Q: What does ML-r2SCAN+rVV10 give for Rb₆In₈B₄Se₇S₁₄ in P-43m, no. 215?
A: The estimated E_gap is 2.10 eV.

Q: What does ML-r2SCAN+rVV10 give for Sr₂PdF₈ in C2/m, no. 12?
A: The electron effective mass is 6.0 m₀.

Q: What does ML-r²SCAN give for amorphous In₂O₃–ZnO–TiO₂ (46 mol% In₂O₃, 39.4 mol% ZnO, 14.6 mol% TiO₂) (remark: a learned potential made the glass)?
A: The static dielectric constant is 16.8.

Task: estimate the ML-r²SCAN result for Lu(SeO₃)F in P2₁/c, no. 14.
Answer: static dielectric constant ε0 9.9

Q: What does ML-r²SCAN give for the crystalline ZrMoC₂/a-Al₂O₃ interface, with 2 interfacial O atoms per nm² (remark: a learned potential made the glass)?
A: The unrelaxed work of adhesion is 2.92 J/m^2.

Task: estimate the ML-r²SCAN result for Ra₂BiTaO₆ in C2/m, no. 12 (remark: without LO-TO splitting).
Answer: highest-frequency Γ mode without LO–TO splitting 765 cm^-1

Q: What does ML-r²SCAN give for Zr₂Pt₂Si₃ in C2/m, no. 12?
A: The unscreened plasma frequency is 2.94 eV.

Q: What does ML-HSE06 on a learned potential's paths give for P hopping between interstitial positions in Cs₂TiP₂ in Ibam, no. 72 (path: the easiest)?
A: The diffusion energy barrier is 0.68 eV.

Task: estimate the ML-r²SCAN result for GaTi on amorphous HfO2 (remark: a learned potential made the glass).
Answer: unrelaxed work of adhesion 2.26 J/m^2

Task: estimate the ML-HSE result for a substitutional B impurity at the Si site (B_Si) in Ca₃Al₂Si₃O₁₂ garnet (remark: further charges may be stable).
Answer: transition level ε(-/0) measured from the VBM 1.60 eV

Task: estimate the ML-r2SCAN+rVV10 with HSE06 band edges result for the ZnSe(100) [F-43m]/Te(10-10) [P3₁21] heterointerface.
Answer: VBO (ZnSe relative to Te) -0.54 eV

Task: estimate the ML-r2SCAN+rVV10 result for Cd(0001) on Zr-ended CaZrO3(010) (orthorhombic perovskite structure) (remark: this method failed a lab check).
Answer: interface separation energy 0.68 J/m^2

Q: What does ML-r2SCAN+rVV10 give for Cd(0001) on B-terminated aluminium diboride-type ScB₂(11−21) (remark: this method failed a lab check)?
A: The interface separation energy is 1.76 J/m^2.

Task: estimate the ML-r2SCAN+U+rVV10 and HSE06 result for Li₄Mn₅Se₂O₈F₁₄ in P-3, no. 147.
Answer: high-frequency relative permittivity 2.50

Task: estimate the ML-r²SCAN result for C8H4BrNO3 in P-1.
Answer: high-frequency relative permittivity 3.32

Task: estimate the ML-r²SCAN result for YCu2Ge2 in I4/mmm.
Answer: mean linear CTE at 300 K 13.7 ppm/K